Properties predicted by machine learning for real and hypothetical materials:

Q: What does ML-r²SCAN with spin–orbit coupling give for triclinic C24H24N4O4Si (P-1)?
A: The valence spin splitting is 0.00 meV.

Task: estimate the ML-r²SCAN+U result for monoclinic Mn1 O6 Zr2 (C2/m).
Answer: highest phonon frequency 797 cm-1

Task: estimate the ML-DFT-r2SCAN result for Ca2Ti4Al3Ga (P-4m2).
Answer: interband ε2 (1.5 eV) 24.1

Task: estimate the ML-r²SCAN+rVV10 result for the rhombohedral PdCoO2(0001)/hexagonal Ti(0001) interface.
Answer: shortest distance across 2.36 Å

Task: estimate the ML-DFT-r2SCAN result for tetragonal Ca9 In4 (I4/m).
Answer: least unscreened plasma energy over polarisations 1.81 eV

Q: What does ML-DFT-PBEsol give for cubic Sb1 Sc1 (Pm-3m)?
A: The magnetic moment is 0.000 μB/atom.

Q: What does ML-r²SCAN with spin–orbit coupling give for orthorhombic As2 S3 (Pnma)?
A: The r2SCAN gap with the coupling is 1.32 eV.

Q: What does ML-r²SCAN+rVV10 give for rhombohedral Co1 Ni1 Sr2 (R3m)?
A: The lowest plasma frequency is 1.55 eV.